Note: every value here is a machine-learned estimate of the named method's result; none was calculated or measured. Some random noise has been added.

In ML-HSE06, the interstitial trapping energy associated with Ni at an interstitial site trapped by the vacancy-dopant cluster B3V in germanium (remark: all defects neutral) is about 2.80 eV.
Going by ML-r2SCAN, the separation energy per unit area (after relaxation, impurity kept on the side that minimizes the energy) for the Pb(111)/Nb-ended aluminium diboride-type NbB2(0001) junction incorporating 4.0 atoms of S per square nanometre (remark: not checked against measurements) should be 0.7 J/m2.
ML-HSE06 predicts the cumulative binding energy for a monovacancy with one Si and three Te substituted in its first shell in Ge (remark: all defects neutral) to be 6.67 eV.
Estimated neutral complex binding energy for interstitial S next to the Mo interstitial in Si (ML-HSE06): about 0.6 eV.
We consider Mo at an interstitial site where Pt meets Ge(111) (remark: an idealized interface), for which the ML-r2SCAN minimum segregation energy (interface minus semiconductor interior, at the most favourable site) is -1.8 eV.
The value we adopt for the ML-r2SCAN relaxed separation energy per unit area of Cd(0001)/polar orthorhombic hafnia-type ZrO2(100) with 1.0e15 F atoms per square centimetre between film and substrate (remark: not checked against measurements) is 1.32 J/m2.
Within ML-r2SCAN, the segregation energy per atom (most stable interface position minus a position inside the semiconductor) for B at an interstitial site at an interface site in the Cu3Se2/Si(110) stack (remark: an idealized interface) comes to -3.09 eV.
In the case of the nearest-neighbour pair of the Cl-on-S substitution and one Pd atom in an interstitial position in WS2 (P63/mmc), the neutral-pair binding energy from ML-HSE06 is about -0.31 eV.
In the ML-HSE06 description of one O atom in place of a host S atom immediately neighbouring Bi occupying one S site in bulk 2H-MoS2, the binding energy (cost of moving the two defects far apart, all species neutral) is about -0.24 eV.
This section concerns substitutional Sr on the Sn site and substitutional Si on the O site side by side in rutile SnO2, whose neutral-state binding energy in ML-HSE06 is 3.1 eV.
Method: ML-HSE06; property: pair binding energy (energy of the isolated neutral defects minus that of the neutral pair); structure: H on the Ge sublattice as a nearest neighbour of an extra F atom between lattice sites in SiGe, ordered as zinc blende (the real alloy is random); value: 2.4 eV.
With exchange and correlation described by ML-r2SCAN, the dopant segregation energy (positive if the dopant prefers the semiconductor interior to every interface site) for one Sb atom in place of a host Si atom at the junction of Pt3Sn and Si(001) (remark: an idealized interface) is about -0.8 eV.
Property: minimum segregation energy (interface minus semiconductor interior, at the most favourable site); system: P on a host lattice site where V3Sn (relaxed from COD 1540204) meets Si(111) (remark: an idealized interface); ML-r2SCAN value: about -0.94 eV.
We consider silicon containing the Li_i defect attached to a single S3V defect (remark: all defects neutral), for which the ML-HSE06 interstitial trapping energy is 2.2 eV.
